Rough figures, taken from calculations and perturbed at random.

For a system consisting of a nearest-neighbor Zn(Si)–C(Si) pair in diamond cubic Si, the approximate DFT-HSE06 binding energy ((C(Si)-Zn(Si))[1-] formed from C(Si)[0] + Zn(Si)[1-], > 0 is attractive) is about 0.91 eV.
Property: binding energy ((Hf(Al)-H(i))[2+] formed from Hf(Al)[1+] + H(i)[1+], > 0 is attractive); system: a nearest-neighbor H(i)–Hf(Al) pair in w-AlN; approximate PBE0 value: -0.60 eV.
For a nearest-neighbor Sn(In)–Sn(Ga) pair in InGaZnO4 (P2/m, ordered arrangement of the alloy atoms), approximate DFT-HSE06 gives the binding energy (n-type limit, E_F = E_c, > 0 is attractive) as about -0.3 eV.
For a nearest-neighbor V(O)–C(O) pair in monoclinic HfO2 (P21/c) (remark: C_O–v_O(+8) may not be converged; the host may rearrange around C_O(+6); C_O(+6) may not be converged), approximate PBE0 gives the binding energy ((C(O)-V(O))[8+] formed from C(O)[6+] + V(O)[2+], > 0 is attractive) as about -2.6 eV.
According to approximate DFT-HSE06, the binding energy ((V(F)-H(i))[0] formed from V(F)[1+] + H(i)[1-], > 0 is attractive) for a nearest-neighbor H(i)–V(F) pair in α-CaF2 (remark: the atom fills the vacancy) equals about 2.53 eV.
The binding energy ((Ca(Ga)-Mn(Ga))[2-] formed from Ca(Ga)[1-] + Mn(Ga)[1-], > 0 is attractive) obtained with approximate DFT-r2SCAN for a nearest-neighbor Mn(Ga)–Ca(Ga) pair in α-GaN is about -0.4 eV.
Within the approximate DFT-HSE06 approximation, the binding energy (n-type limit, E_F = E_c, > 0 is attractive) for a nearest-neighbor F(i)–Sn(Si) pair in alpha-quartz SiO2 (P3221) (remark: Sn_Si–F_i can rearrange into a lower defect; F_i can rearrange into a lower defect) takes the value -0.8 eV.
[approximate DFT-HSE06] The binding energy ((S(O)-V(O))[2+] formed from S(O)[0] + V(O)[2+], > 0 is attractive) for a nearest-neighbor V(O)–S(O) pair in monoclinic HfO2 (remark: a level of S_O–v_O may be missing) is 1.16 eV.
The approximate DFT-r2SCAN data give the binding energy ((Ga(Hf)-N(O))[4+] formed from Ga(Hf)[1-] + N(O)[5+], > 0 is attractive) for Ga on Hf's site next to N on O's site in HfZrO4 (Pc, an ordered alloy) (remark: Ga_Hf–N_O(+4) has rearranged away from the named sites; the host may rearrange around N_O(+5); N_O(+5) may not be converged) as about 2.68 eV.
Within approximate PBE0, the binding energy ((V(O)-V(O))[0] formed from V(O)[0] + V(O)[0], > 0 is attractive) for a nearest-neighbor V(O)–V(O) pair in HfZrO4 (Pc, ordered arrangement of the alloy atoms) comes to about 0.07 eV.
Going by approximate PBE0, the binding energy ((Zr(Si)-V(Si))[0] formed from Zr(Si)[0] + V(Si)[0], > 0 is attractive) for a nearest-neighbor V(Si)–Zr(Si) pair in α-quartz SiO2 (remark: Zr_Si–v_Si can rearrange into a lower defect) should be about 2.68 eV.
If you need the binding energy ((F(O)-V(Zr))[1-] formed from F(O)[1+] + V(Zr)[2-], > 0 is attractive) for a nearest-neighbor V(Zr)–F(O) pair in HfZrO4 (Pc, ordered arrangement of the alloy atoms) (remark: F_O–v_Zr can rearrange into a lower defect; v_Zr can rearrange into a lower defect), approximate DFT-r2SCAN gives 1.23 eV.
With approximate DFT-HSE06, the binding energy ((P(Si)-V(O))[3-] formed from P(Si)[1-] + V(O)[2-], > 0 is attractive) for a nearest-neighbor V(O)–P(Si) pair in hafnon (HfSiO4) is about 1.87 eV.
Note on Mo on In's site next to interstitial O in bixbyite In2O3 (Ia-3): binding energy ((Mo(In)-O(i))[1+] formed from Mo(In)[1+] + O(i)[0], > 0 is attractive) with approximate DFT-r2SCAN is about 2.96 eV.
As for Si on Ga's site next to a vacancy of Zn in InGaZnO4 (P2/m, an ordered alloy), the binding energy ((Si(Ga)-V(Zn))[1-] formed from Si(Ga)[1+] + V(Zn)[2-], > 0 is attractive) with approximate DFT-r2SCAN comes out at about 0.9 eV.
Applied to a nearest-neighbor P(In)–Mg(In) pair in zinc-blende InP (F-43m), approximate DFT-r2SCAN gives the binding energy ((Mg(In)-P(In))[0] formed from Mg(In)[1-] + P(In)[1+], > 0 is attractive) as 0.42 eV.
The predicted binding energy ((C(O)-Zn(Al))[5+] formed from C(O)[6+] + Zn(Al)[1-], > 0 is attractive) for a nearest-neighbor Zn(Al)–C(O) pair in α-Al2O3 (remark: C_O–Zn_Al(+5) may not be converged; the host may rearrange around C_O–Zn_Al(+5); C_O(+6) may not be converged), using approximate DFT-HSE06, is about 3.1 eV.
Here the binding energy (n-type limit, E_F = E_c, > 0 is attractive) for a nearest-neighbor Ti(Al)–Ca(Al) pair in alpha-Al2O3 (R-3c) is given by approximate DFT-HSE06 as -0.5 eV.
